Machine-learning estimates, not calculations

Crystal, Space group, System, Method, Binding energy (positive if they attract) (Mg_Hf(-2) + Te_O(+2) → Mg_Hf–Te_O(0)) [eV]
HfO2, Pca21, Mg on Hf's site next to Te on O's site, ML-HSE, 2.1